Estimated by a model fitted to DFT

When monoclinic Nb2Se(100)/orthorhombic Ag2SeO4(011) is calculated with surrogate r2SCAN+rVV10 (remark: this method failed a lab check: work of separation), the work of separation is 1.8 J/m². We ran surrogate r2SCAN+rVV10 on I4/mmm TiGa3(001) on P6/mmm LaGa2(10-12) and found that its work of separation is 2.08 J/m². We ran surrogate r2SCAN+rVV10 on V(110) on B-ended W2B(001) (CuAl2 structure) (remark: this method has passed no lab check, and failed one on pairs that react) and found that its work of separation is 5.73 J/m². We ran surrogate r2SCAN+rVV10 on rhombohedral PtCoO2(11-20)/cubic Na(110) and found that its work of separation is 1.65 J/m².